Machine-learning estimates for real and hypothetical materials (not calculations)

compound; symmetry; system; method; remark; result
Na6O2Se; No. 157; -; ML-r2SCAN+rVV10; -; valence-band hole effective mass within the ab plane 6.5 m₀
FrSbO(OH)4; No. 2; -; ML-DFT (r2SCAN); -; phonon free energy Fph(200 K) 138.3 meV atom⁻¹
cubic VN(100)/cubic TaN(100) stack, fit 2; -; -; ML-r2SCAN+rVV10; -; minimum interfacial distance 2.09 Å
Ca3Au7Si2; No. 10; -; ML-DFT (r2SCAN); -; spectral extent of optical hyperbolicity 0.000 eV
Sr6TeSe2O3; No. 12; -; ML-r2SCAN+rVV10; -; minimum lattice thermal conductivity 0.612 W m⁻¹ K⁻¹
CrRh4Pd; Cmmm; -; ML-DFT (r2SCAN); -; estimated electronic band gap Eg with SOC included 0.00 eV
H26C15N6O10; No. 2; -; ML-r2SCAN+SOC; -; spin-splitting energy ΔE (VB) 0.00 meV
Y2Ru3Sn; No. 65; -; ML-DFT (r2SCAN); -; unscreened free-electron (Drude) plasma energy 4.68 eV
Rb2CaBr4; No. 55; -; ML-r2SCAN+rVV10; -; phonon free energy Fph(600 K) -252 meV atom⁻¹
Rb3CaV2F9; No. 164; -; ML-r2SCAN+U; -; energy offset of the next same-spin conduction band 1.07 eV
Rh12CaB5; No. 71; -; ML-DFT (r2SCAN); -; interband ε2 at 0.5 eV 123
Nb3WV; No. 12; -; ML-DFT (r2SCAN); -; maximum plasma energy ħω_p 4.53 eV
Mg3Fe11Ge3Pt12Au; No. 8; -; ML-DFT (r2SCAN); -; ΔHf (incl. SOC) -0.35 eV atom⁻¹
cubic ScAl3(110)/hexagonal TaB2(10-11) stack, fit 2; -; -; ML-r2SCAN+rVV10; -; Φ(ScAl3) − Φ(TaB2) -0.70 eV
MgZn2Au2; No. 127; -; ML-DFT (r2SCAN); -; product of bulk resistivity and mean free path (ρ0λ) along the optimal axis 12.6 ×10⁻¹⁶ Ω m²
Ba2SrV2O8; No. 160; at 300 K; ML-DFT (r2SCAN); -; constant-volume heat capacity 2.12 MJ/(m³ K)
BaHg4F10; No. 87; -; ML-DFT (r2SCAN); -; energy separation between the two lowest conduction bands 2.90 eV
Fr2Cs2KO2; No. 12; -; ML-r2SCAN+rVV10; -; reflectance at 650 nm 8.4 %
Ca6Bi2La12O27; No. 146; -; ML-r2SCAN shifted to the HSE06 gap+SOC; -; estimated E_onset − Eg 0.142 eV
Ir2Cu3Zn3; No. 47; -; ML-DFT (r2SCAN); -; ε′(633 nm) -2.5
La2YAg3Te6; No. 3; -; ML-r2SCAN+rVV10 and r2SCAN; -; electron polaron mass 0.73 m₀
SrMgGa2N2O2; No. 2; -; ML-r2SCAN shifted to the HSE06 gap; -; long-wavelength refractive index 2.00
URu2Mg2; No. 139; -; ML-DFT (r2SCAN); -; bulk/shear modulus ratio 2.77
LiSr2CuO4; No. 123; -; ML-r2SCAN shifted to the HSE06 gap; -; direct contribution to the absorption coefficient at 589 nm 0.0 per μm
La6ZnCoH8CN4; No. 44; -; ML-r2SCAN+rVV10 shifted to the HSE06 gap; -; V-number 9.7
CaHfPt2; P4/mmm; -; ML-DFT (r2SCAN); -; electronic density of states N(EF) with SO coupling 0.510 per eV per atom
CaSmP4O12; No. 14; -; ML-r2SCAN shifted to the HSE06 gap; -; η_max of an ideal 0.5 μm thick solar cell (direct transitions only) 0.5 %
junction between In0.0625Ga0.9375As0.0625Sb0.9375 and GaSb on a (110) GaSb substrate; -; -; ML-HSE06+SOC; -; estimated energy gap of In0.0625Ga0.9375As0.0625Sb0.9375 0.446 eV
Ti3ThIn2C2; No. 156; -; ML-DFT (r2SCAN); -; product of bulk resistivity and mean free path (ρ0λ) along the optimal axis 15.4 ×10⁻¹⁶ Ω m²
In(101)/LaOCl(001); -; -; ML-r2SCAN+rVV10; this method failed a lab check; work of adhesion (lesser of the work of separation and twice the metal surface energy) 0.274 J m⁻²
RaMo2O4; No. 8; -; ML-r2SCAN+U shifted to the HSE06 gap; -; photon energy at which the direct absorption coefficient reaches 1 μm⁻¹ 2.04 eV
Pr4NiP4Pt; No. 194; -; ML-DFT (r2SCAN); -; reflectance at 650 nm 40.2 %